Surrogate-model predictions

| Formula | Functional | Remark | Work of separation W_sep [J/m²] |
|---|---|---|---|
| Pm-3m Sc3InN(100)/P4_2/nmc ZrO2(001) | estimated r²SCAN+rVV10 | this method failed a lab check: work of separation | 2.04 |